# Surrogate-model predictions for possibly hypothetical materials

[ML-HSE06 with spin–orbit coupling] InAlP (31.25% In)/InGaP (50% In) heterojunction (substrate: InP(001)) (remark: this method failed a lab check): conduction band offset E_c(In0.5Ga0.5P) − E_c(In0.3125Al0.6875P) = -0.01 eV